Estimates, from a fitted model

For each compound: ML-estimated heat conductivity [W/(cm K)]; ML-estimated volume per atom [Å³ per atom]; ML-estimated θ_D [K]; ML-estimated temperature of fusion [kelvins]; ML-estimated shear modulus [GPa]
Ca$_{4}$LuB$_{3}$O$_{10}$ is 0.0257 12.31 490 1821 46.8
Yb$_{2}$H$_{2}$CN$_{2}$O$_{3}$ is 0.0439 10.79 380 1349 42.5
PrRh2P2 is 0.143 16.29 360 1892 77
LiTlS is 0.0103 22.1 160 825 10.1
Ti$_{1.007}$Te$_{0.7}$S$_{1.3}$ (P$\bar{3}$m1) is 0.0365 21.9 250 1385 22.1
HoLa$_{2}$PO$_{7}$ is 0.0188 13.87 410 2195 57
Hf$_{0.96}$Y$_{0.04}$O$_{1.925}$ is 0.056 11.45 470 2751 101
GeSe$_{3}$ is 0.0173 27.2 170 664 10.4
RbTe$_{2}$Cl$_{5}$ is 0.0068 30.7 150 529 7.4
Rb$_{4}$PbCl$_{6}$ is 0.00473 33.9 150 841 7.1
Sr$_{8}$Ti$_{3}$H$_{2}$N$_{10}$ is 0.0190 16.07 360 1498 39.4
Zr0.45Si2.55N4 is 0.113 11.07 790 2211 109
BaRuF$_{6}$ is 0.0143 14.41 280 948 21.7
Rb$_{18}$NbO$_{8}$ is 0.0108 32.6 140 774 6.2